Output of a DFT surrogate for known or invented materials (not simulated directly)

Pd (111)/monolayer SnO contact; ML-r2SCAN+rVV10 with HSE06 band edges (remark: this method failed a lab check); φ$_{Bn}$ 1.89 eV
Au (110)/monolayer PtS$_{2}$ contact; ML-r2SCAN+rVV10 with HSE06 band edges (remark: this method failed a lab check); φ$_{Bn}$ 0.84 eV
VSe$_{2}$/monolayer ZrSe$_{2}$ contact; ML-r2SCAN+rVV10 with HSE06 band edges (remark: this method failed a lab check); φ$_{Bn}$ 0.36 eV
ZrTe$_{2}$/monolayer MoS$_{2}$ contact; ML-r2SCAN+rVV10 with HSE06 band edges (remark: this method failed a lab check); φ$_{Bn}$ 0.82 eV
As (0001)/monolayer PtS$_{2}$ contact; ML-r2SCAN+rVV10 with HSE06 band edges (remark: this method failed a lab check); φ$_{Bn}$ 0.43 eV
VTe$_{2}$/monolayer arsenene contact; ML-r2SCAN+rVV10 with HSE06 band edges (remark: this method failed a lab check); φ$_{Bn}$ 1.19 eV
TiS$_{2}$/monolayer h-BN contact; ML-r2SCAN+rVV10 with HSE06 band edges (remark: this method failed a lab check); φ$_{Bn}$ 3.99 eV
AuAl$_{2}$ (111)/monolayer WSi$_{2}$N$_{4}$ contact; ML-r2SCAN+rVV10 with HSE06 band edges (remark: this method failed a lab check); φ$_{Bn}$ 0.97 eV
Ru (10-11)/monolayer GaSe contact; ML-r2SCAN+rVV10 with HSE06 band edges (remark: this method failed a lab check); φ$_{Bn}$ 0.96 eV
monolayer α-In2Se3 (octahedral In down) on TiC(100); ML-r2SCAN+rVV10 with HSE06 band edges (remark: this method failed a lab check); φ$_{Bn}$ -0.37 eV
Td-WTe$_{2}$/monolayer MoSe$_{2}$ contact; ML-r2SCAN+rVV10 with HSE06 band edges (remark: this method failed a lab check); φ$_{Bn}$ 0.84 eV
CuZn (110)/monolayer SnO contact; ML-r2SCAN+rVV10 with HSE06 band edges (remark: this method failed a lab check); φ$_{Bn}$ 1.44 eV
RhTe$_{2}$/monolayer HfSe$_{2}$ contact; ML-r2SCAN+rVV10 with HSE06 band edges (remark: this method failed a lab check); φ$_{Bn}$ 0.33 eV
Ta (110)/monolayer GaS contact; ML-r2SCAN+rVV10 with HSE06 band edges (remark: this method failed a lab check); φ$_{Bn}$ 1.61 eV
VN (100)/monolayer WSi$_{2}$N$_{4}$ contact; ML-r2SCAN+rVV10 with HSE06 band edges (remark: this method failed a lab check); φ$_{Bn}$ 0.68 eV
monolayer SnO on graphite; ML-r2SCAN+rVV10 with HSE06 band edges (remark: this method failed a lab check); φ$_{Bn}$ 2.38 eV
TaN (100)/monolayer MoSi$_{2}$N$_{4}$ contact; ML-r2SCAN+rVV10 with HSE06 band edges (remark: this method failed a lab check); φ$_{Bn}$ -0.15 eV
Ti (0001)/monolayer BiOCl contact; ML-r2SCAN+rVV10 with HSE06 band edges (remark: this method failed a lab check); φ$_{Bn}$ 0.70 eV
monolayer PbI2 on Nb2CS2; ML-r2SCAN+rVV10 with HSE06 band edges (remark: this method failed a lab check); φ$_{Bn}$ 1.57 eV
monolayer MoS2 on IrO2(110); ML-r2SCAN+rVV10 with HSE06 band edges (remark: this method failed a lab check); φ$_{Bn}$ 1.25 eV
monolayer WS2 on Ni(100); ML-r2SCAN+rVV10 with HSE06 band edges (remark: this method failed a lab check); φ$_{Bn}$ 0.86 eV
Td-WTe$_{2}$/monolayer arsenene contact; ML-r2SCAN+rVV10 with HSE06 band edges (remark: this method failed a lab check); φ$_{Bn}$ 1.18 eV
HfSiS/monolayer MoS$_{2}$ contact; ML-r2SCAN+rVV10 with HSE06 band edges (remark: this method failed a lab check); φ$_{Bn}$ 0.66 eV
monolayer WSi2N4 on NbN(100); ML-r2SCAN+rVV10 with HSE06 band edges (remark: this method failed a lab check); φ$_{Bn}$ 0.07 eV
AuIn$_{2}$ (111)/monolayer BiOBr contact; ML-r2SCAN+rVV10 with HSE06 band edges (remark: this method failed a lab check); φ$_{Bn}$ -0.41 eV
Ag (100)/monolayer PbI$_{2}$ contact; ML-r2SCAN+rVV10 with HSE06 band edges (remark: this method failed a lab check); φ$_{Bn}$ -0.25 eV
monolayer antimonene on NiSi2(110); ML-r2SCAN+rVV10 with HSE06 band edges (remark: this method failed a lab check); φ$_{Bn}$ 0.77 eV
W (110)/monolayer ZrS$_{3}$ contact; ML-r2SCAN+rVV10 with HSE06 band edges (remark: this method failed a lab check); φ$_{Bn}$ -0.04 eV
monolayer MoSe2 on PdBi2; ML-r2SCAN+rVV10 with HSE06 band edges (remark: this method failed a lab check); φ$_{Bn}$ 0.39 eV
NbN (100)/monolayer PdSe$_{2}$ contact; ML-r2SCAN+rVV10 with HSE06 band edges (remark: this method failed a lab check); φ$_{Bn}$ 0.85 eV
In (001)/monolayer PbI$_{2}$ contact; ML-r2SCAN+rVV10 with HSE06 band edges (remark: this method failed a lab check); φ$_{Bn}$ -0.20 eV
Ir (100)/monolayer ZrSe$_{2}$ contact; ML-r2SCAN+rVV10 with HSE06 band edges (remark: this method failed a lab check); φ$_{Bn}$ 0.50 eV